## K2VAsH4O8 (space group C2/m), K and H on each other's sites, charge: 0
ML-r²SCAN+U results
formation energy of a pair of neighbouring anti-site defects: 2.06 eV

## AsBePSi (space group Cc), Be–Si exchange defect, charge: 0
ML-r2SCAN results
formation energy of a pair of neighbouring anti-site defects: 0.96 eV

## C3Co8N4 (space group R-3m), C–N exchange defect, charge: 0
ML-r2SCAN results
formation energy of a pair of neighbouring anti-site defects: 0.08 eV

## O16SnTi7 (space group P21/m), Ti–Sn exchange defect, charge: 0
ML-r2SCAN results
formation energy of a pair of neighbouring anti-site defects: -0.27 eV